# Approximate values from a learned model for materials that may not exist

crystal; space group; functional; Young's modulus [GPa]
tetragonal Dy₄BeSe₂; I4/mmm, no. 139; ML-r2SCAN+rVV10; 99
monoclinic TiFeCo₂Bi₃O₁₁; Cm, no. 8; ML-r2SCAN+rVV10; 135